1. Ta6InSnTe6Se5 [I4mm]: ML-r2SCAN+rVV10 estimated energy band gap 0.00 eV
2. Fm-3m CsF(100) on I-42d CuGaSe2(110): ML-r2SCAN+rVV10 with HSE06 band edges band offset VBM(CsF) − VBM(CuGaSe2) -2.23 eV
3. ScVSeO7 [C2/m, monoclinic]: ML-r2SCAN static k value 11.7
4. Cr [Im-3m], dilute S solute: ML-r2SCAN enthalpy of dissolution of the solute from its elemental form 1.29 eV
5. cubic calcium selenide (100) on a tetragonal CdZnTe2 (100) [zincblende (110)] substrate: ML-r2SCAN+rVV10 (remark: this method failed a lab check) ideal work of separation (W_sep) 0.31 J/m²
6. stack with a mixed oxide of radium (75%) and lanthanum (25%) between amorphous SiO2 and amorphous HfO2: ML-r2SCAN (remark: a learned potential made the glass; this method failed a lab check; the HfO2 is largely crystalline) ΔVt -1.025 V
7. FeNi2CdSb2 [I-42d], (101) surface: ML-BEEF-vdW, on RPBE's structures O adsorption energy (BEEF-vdW) 0.27 eV
8. Mg2BeO3 [Pmn2_1, orthorhombic], (1 1 0) slab: ML-r2SCAN E_surf 1.25 J/m²